Mn2Ir3O8 (P63mc) was studied in ML-r2SCAN+U, where its hole mass equals 6.3 m_e.
cubic carbon (111) deposited on orthorhombic magnesium heptaboride (001) was studied in ML-r2SCAN+rVV10 with HSE06 band edges, where its valence offset (film less substrate) equals -0.07 eV.
Within ML-r2SCAN+rVV10, amorphous Mo60La30Si10 oxide (remark: a learned potential made the glass) is found to have a Young's modulus of 50.8 GPa.
Ba3TiO5 (P4/nmm) was studied in ML-r2SCAN and HSE06, where its static dielectric constant equals 30.2.
Ba0.5Ca0.5ZrO3/Ba0.5Sr0.5Zr0.75Sn0.25O3 on PbTiO3(001) was studied in an ML model of a dielectric-dependent hybrid+SOC (remark: this method failed a lab check), where its electron barrier from the first layer into the second equals 0.43 eV.
Within ML-r2SCAN, a neutral N monovacancy in Lu2PtN2 (I4/mmm) (N-rich) is found to have a formation energy of 2.35 eV.
tetragonal strontium orthotitanate (110) deposited on cubic mercuric fluoride (111) was studied in ML-r2SCAN+rVV10 with HSE06 band edges, where its valence offset (film less substrate) equals 1.57 eV.
ZrTa2Al (P4mm) was studied in ML-r2SCAN, where its formation energy equals -0.16 eV per atom.
orthorhombic tungsten ditelluride (001) covered by fcc nickel (111), lattice match 2 was studied in ML-r2SCAN+rVV10 (remark: this method failed a lab check), where its work of separation equals 1.31 J/m².
the a-Mg0.7Be0.3O/AlGaAs2 interface was studied in ML-r2SCAN with hybrid band edges (remark: a learned potential made the glass; this method failed a lab check), where its electron barrier equals 1.26 eV.
Within ML-r2SCAN, YAl2O3N (Cmcm) is found to have an electronic permittivity by r2SCAN of 4.11.
Within an ML model of the study of adsorption in HSE06+D4 (starting from r2SCAN+rVV10's structures), a (114) slab of VMg3 (I4/mmm) is found to have an adsorption energy of O by HSE06+D4 of -2.42 eV.
AlHO (Cm) was studied in ML-r2SCAN, where its electron effective mass equals 0.66 electron masses.
Within ML-r2SCAN+rVV10, ZnBe3Te4 (P-43m) (for T = 300 K) is found to have an isotopically pure lattice thermal conductivity of 30.3 W/(m K).
single-layer tin monoxide contacted by titanium ditelluride was studied in ML-r2SCAN+rVV10 with HSE06 band edges (remark: this method failed a lab check), where its electron barrier equals 2.67 eV.
Within ML-r2SCAN+rVV10, the (11-20) surface of HgZn5O6 (P31m) (from the bulk band edges) is found to have an ionization energy of 5.92 eV.